Surrogate-model predictions

Q: What does surrogate r2SCAN+rVV10 give for P63/mmc Zr(10-11) on Pnnm FeSe2(001) (remark: this method failed a lab check: work of separation)?
A: The work of separation (WoS) is 3.5 J m-2.

Task: estimate the surrogate r2SCAN+rVV10 result for ilmenite-type CaSnO₃ (0001) covered by Hf (0001) (remark: this method failed a lab check: work of separation).
Answer: work of separation (WoS) 2.3 J m-2

Q: What does surrogate r2SCAN+rVV10 give for PbS (100) covered by Ag (100) (remark: this method failed a lab check: work of separation)?
A: The work of separation (WoS) is 1 J m-2.

Q: What does surrogate r2SCAN+rVV10 give for Fdd2 Au2O3(110) on Fm-3m RbF(100)?
A: The work of separation (WoS) is 1 J m-2.